Estimates, from a fitted model

# ML-estimated forbidden gap [eV]
Cs1.4Rb0.6Sb4O11 3.3
CuAl0.85Ga0.15O2 3.3
CsBi(SeO$_{4}$)$_{2}$ 3.5
Mn2C0.25Si0.75O4 5.0
Ca$_{4}$V$_{2}$(S$_{2}$O$_{7}$)$_{3}$ 2.9
HgS0.97Te0.03 1.1
La$_{2}$Mg$_{2}$Se$_{2}$O$_{3}$ 3.3
Cs2KCeF6 4.0
CsBaPS$_{4}$ [Pnma, No. 62] 3.9
NaNb$_{2}$Tl$_{3}$Te$_{12}$ 0.59
Li$_{12}$Fe$_{2}$Hg$_{3}$I$_{3}$Cl$_{19}$ 2.6
CsGd$_{9}$Cd$_{4}$Se$_{18}$ 2.0
Mn2HgSe3 1.7
Ga$_{2}$SiAg$_{2}$Se$_{6}$ 2.3
As$_{0.11}$P$_{0.89}$ 0.30
Cd$_{2}$GeSe$_{4}$ [I$\bar{4}$, No. 82] 1.8